crystal  space group  functional  remark  result
(100) Al4PdW surface  F-43m  ML-r²SCAN  -  E_vac − E_F 4.35 eV
crystalline SrTaN2 in contact with a-ZrO2  -  ML-r²SCAN  a learned potential made the glass  unrelaxed work of separation 2.57 J/m^2